Machine-learning estimates, not calculations

P21/c BaO2H2(001) on R-3m CdCl2(0001) / estimated r2SCAN+rVV10 / W_sep 0.3 J/m²
Pm-3m ScRh3 (110)/Fm-3m K2PtCl6 (110) interface / estimated r2SCAN+rVV10 (remark: this method failed a lab check: work of separation) / W_sep 1.73 J/m²
Im-3m W (111)/F-43m ZnS (100) interface / estimated r2SCAN+rVV10 (remark: this method failed a lab check: work of separation) / W_sep 2.25 J/m²
P4/nmm ZrSiS (001)/Fd-3m C (110) interface / estimated r2SCAN+rVV10 (remark: this method failed a lab check: work of separation) / W_sep 1.46 J/m²
Fm-3m NdSe (100)/Fmmm Rb2P3 (001) interface / estimated r2SCAN+rVV10 (remark: this method failed a lab check: work of separation) / W_sep 0.29 J/m²
I4/mmm WSi2(110) on R3m InSe(0001) / estimated r2SCAN+rVV10 (remark: this method failed a lab check: work of separation) / W_sep 0.67 J/m²
P6422 TaSi2 (10-10)/P6/mmm ZrB2 (0001) interface / estimated r2SCAN+rVV10 / W_sep 4.3 J/m²
Bi (0001)/rock salt-structured TaN (001) stack / estimated r2SCAN+rVV10 (remark: this method has passed no lab check, and failed one on pairs that react) / W_sep 1.01 J/m²